Machine-learning estimates for possibly hypothetical materials (not first-principles results)

ML-HSE06 + spin-orbit coupling run on In0.3125Ga0.6875As0.5625Sb0.4375/Ge0.40625Si0.59375 interface, pseudomorphic on Si0.3125Ge0.6875(001) (remark: this method failed a lab check) finished: Ec(Si0.59375Ge0.40625) - Ec(In0.3125Ga0.6875As0.5625Sb0.4375) = -0.17 eV
ML-HSE06 + spin-orbit coupling run on Mg0.6875Cd0.3125S/AlAs interface, pseudomorphic on GaAs(001) (remark: this method failed a lab check) finished: Ec(AlAs) - Ec(Cd0.3125Mg0.6875S) = 0.23 eV
ML-HSE06 + spin-orbit coupling run on Hg0.4375Zn0.25Cd0.3125Se/HgTe interface, pseudomorphic on Al0.75Ga0.25Sb(110) (remark: this method failed a lab check) finished: Ec(HgTe) - Ec(Hg0.4375Zn0.25Cd0.3125Se) = 0.44 eV
ML-HSE06 + spin-orbit coupling run on In0.75Al0.25As0.4375P0.5625/InP0.6875As0.3125 interface, pseudomorphic on In0.625Al0.375As(001) (remark: this method failed a lab check) finished: Ec(InAs0.3125P0.6875) - Ec(In0.75Al0.25As0.4375P0.5625) = -0.27 eV
ML-HSE06 + spin-orbit coupling run on Zn0.5Mg0.5Se0.5Te0.5/In0.25Ga0.75As0.5P0.5 on InP(001) (remark: this method failed a lab check) finished: Ec(In0.25Ga0.75As0.5P0.5) - Ec(Zn0.5Mg0.5Se0.5Te0.5) = -0.73 eV
ML-HSE06 + spin-orbit coupling run on In0.0625Al0.9375As0.25Sb0.75/Al0.4375Ga0.5625Sb on GaSb(110) (remark: this method failed a lab check) finished: Ec(Al0.4375Ga0.5625Sb) - Ec(In0.0625Al0.9375As0.25Sb0.75) = -0.04 eV
ML-HSE06 + spin-orbit coupling run on In0.25Al0.125Ga0.625As0.8125P0.1875/Ga0.3125In0.6875P interface, pseudomorphic on GaAs(001) (remark: this method failed a lab check) finished: Ec(In0.6875Ga0.3125P) - Ec(In0.25Al0.125Ga0.625As0.8125P0.1875) = -0.03 eV
ML-HSE06 + spin-orbit coupling run on Al0.6875Ga0.3125P0.8125Sb0.1875/GaAs interface, pseudomorphic on InP(001) (remark: this method failed a lab check) finished: Ec(GaAs) - Ec(Al0.6875Ga0.3125P0.8125Sb0.1875) = -0.17 eV